- Sc5NbCo4 (space group P4/m, No. 83): ML-DFT-r2SCAN longitudinal sound speed 5.5 km/s